According to ML-r2SCAN, LaSn₂Zn₂ (I4/mmm) has an intraband plasma frequency of 5.3 eV. At the ML-r2SCAN with hybrid band edges level, amorphous Ge2Sc2O7 on monolayer WS2 (remark: a learned potential made the glass; this method failed a lab check) shows a conduction band offset ΔEc (positive if lower in WS₂) of 1.2 eV.